Machine-learning estimates, not calculations

| crystal | method | remark | result |
|---|---|---|---|
| Cu₃Al(100) covered by Nb₅N₆(101̄2) | ML-estimated r²SCAN+rVV10 | - | interface separation energy 2.05 J/m2 |
| LaCuO₃(101̄4) covered by CoPt(001) | ML-estimated r²SCAN+rVV10 | - | interface separation energy 3.41 J/m2 |
| Fm-3m Pt(111) on I4/mmm Ca4P2O(001) | ML-estimated r²SCAN+rVV10 | this method failed a lab check: work of separation | interface separation energy 2.15 J/m2 |
| BeO(112̄0) covered by LaMg₃(111) | ML-estimated r²SCAN+rVV10 | this method failed a lab check: work of separation | interface separation energy 0.71 J/m2 |
| CaCd₂Sb₂(101̄1) covered by Ca₂SnO₄(010) | ML-estimated r²SCAN+rVV10 | - | interface separation energy 0.94 J/m2 |
| Ca₃BiN(110) covered by Mo₃Al₂C(110) | ML-estimated r²SCAN+rVV10 | this method failed a lab check: work of separation | interface separation energy 2 J/m2 |
| K₂PtS₂(001) covered by Pd(111) | ML-estimated r²SCAN+rVV10 | this method failed a lab check: work of separation | interface separation energy 0.58 J/m2 |
| I41/amd Sn(100) on P21/m Nb2Se3(10-1) | ML-estimated r²SCAN+rVV10 | - | interface separation energy 0.54 J/m2 |
| Im-3m Fe(110) on C2/c BiVO4(010) | ML-estimated r²SCAN+rVV10 | this method failed a lab check: work of separation | interface separation energy 1.84 J/m2 |
| CuZn(110) on ReB2(11−20) (rhenium diboride structure) | ML-estimated r²SCAN+rVV10 | this method has passed no lab check, and failed one on pairs that react | work of interfacial separation per unit area 3.69 J/m2 |
| TiSi(210) covered by MnPt(110) | ML-estimated r²SCAN+rVV10 | - | interface separation energy 3.34 J/m2 |
| P6422 TaSi2(0001) on Fm-3m Cu(111) | ML-estimated r²SCAN+rVV10 | - | interface separation energy 3.59 J/m2 |
| CaTi₂O₄(010) covered by Li(110) | ML-estimated r²SCAN+rVV10 | - | interface separation energy 1.7 J/m2 |
| TaB₂(0001) covered by TiB₂(0001) | ML-estimated r²SCAN+rVV10 | - | interface separation energy 8.14 J/m2 |
| R-3m Bi(0001) on I-42d CaGeN2(001) | ML-estimated r²SCAN+rVV10 | this method failed a lab check: work of separation | interface separation energy 0.63 J/m2 |
| P6/mmm MgB2(0001) on F-43m LiZnP(110) | ML-estimated r²SCAN+rVV10 | this method failed a lab check: work of separation | interface separation energy 2.11 J/m2 |